## NbHoCa<sub>2</sub>O<sub>6</sub> [P2<sub>1</sub>/c, no. 14]
ML-r²SCAN results
electron polaron mass: 2.00 m₀

## Al<sub>7</sub>ScSr<sub>4</sub>Si<sub>4</sub>O<sub>16</sub> [Pna2<sub>1</sub>, no. 33]
ML-r²SCAN shifted to the HSE06 gap results
optical absorption edge at 10 μm⁻¹ (direct transitions only): 2.72 eV

## Ga<sub>2</sub>MoV<sub>3</sub>N<sub>2</sub> [P3m1, no. 156]
ML-r²SCAN results
visible light transmission (VLT) through a 10 nm film: 22.2 %

## YMgGaPt5 [P2221]
ML-r²SCAN results
smallest principal plasma frequency: 2.97 eV